A fitted model's guesses for possibly hypothetical materials (not first-principles results).

We ran ML-r²SCAN+rVV10 with HSE06 band edges on a Pd (110) contact on P (010) (remark: this method failed a lab check) and found that its electron barrier is 0.28 eV. We ran ML-r²SCAN+rVV10 on amorphous Si60Ti23La17 oxide (remark: a learned potential made the glass) and found that its density is 3.38 g/cm³. We ran ML-DD-RSH-CAM on the Pb self-interstitial in SnPbO4 (Cmmm, orthorhombic) (remark: further charges may be stable) and found that its transition level above valence band (+1/0) is 2.40 eV. We ran an ML model of a dielectric-dependent hybrid + spin-orbit coupling on a NaSbO3/Sr0.5Pb0.5Zr0.5Hf0.5O3 heterostructure (substrate: KTa0.25Sb0.75O3(001)) (remark: this method failed a lab check) and found that its hole barrier from the first layer into the second is -1.60 eV. We ran ML-HSE06 on CsBr6Cl (P1, triclinic) and found that its predicted band gap is 2.82 eV. We ran ML-r²SCAN with HSE06 band edges on Zr2Si on GaN(0001) (remark: this method failed a lab check) and found that its electron barrier is 0.54 eV. We ran ML-r²SCAN with HSE06 band edges on S replacing F in ZrF4 (P21/c, monoclinic) (remark: further charges may be stable) and found that its transition level above valence band (0/-1) is 5.16 eV. We ran ML-r²SCAN on Sr2Y2Se5 (C2/c, monoclinic) and found that its predicted band gap is 2.18 eV. We ran ML-r²SCAN+rVV10 on amorphous Pb–Mg–O (37.5 at.% Pb, 12.5 at.% Mg and 50 at.% O) (remark: a learned potential made the glass) and found that its formation energy is -1.56 eV/atom. When Gd replacing Sb in ScSbSe3 (P21/m, monoclinic) (at the defect's most favorable μ limit) is calculated with ML-r²SCAN+rVV10 with HSE06 band edges (remark: further charges may be stable), the formation energy with Fermi level in mid gap is 0.07 eV. We ran ML-r²SCAN+rVV10 on amorphous GeTeSeS (atomic ratio Ge:Te:Se:S = 12:60:11:17) (remark: a learned potential made the glass) and found that its density is 4.94 g/cm³. We ran ML-r²SCAN on UAsSe (P4/nmm, tetragonal) and found that its energy of formation is -1.33 eV per atom.